Ccce AuSn4(010) on R-3m RbLuO2(0001) by ML-r2SCAN+rVV10 with HSE06 band edges (remark: this method failed a lab check) => n-type Schottky barrier height 4.34 eV
Ca-terminated CaSnO3(010) covered by Os(0001) by ML-r2SCAN+rVV10 with HSE06 band edges => n-type Schottky barrier height 0.65 eV
CsBaZnCu3Se7S in Cm by ML-r2SCAN+rVV10 => K0 37.6 GPa
Bi2O3 in P3121, (12-32) surface, from the bulk band edges by ML-HSE06 => IP 5.79 eV
GaFeCoRu3Au2 in P4/mmm by ML-r²SCAN => enthalpy of formation 0.00 eV per atom
amorphous Si52B24Na24 oxide by ML-r2SCAN+rVV10 (remark: a learned potential made the glass) => density 2.22 g cm⁻³
Sc2PdGa2 in P4/mbm, (001) surface by ML-RPBE => H adsorption energy (RPBE) -0.55 eV
AcCrO4 in No. 98 by ML-HSE06 => clamped-ion dielectric permittivity ε(∞) 3.77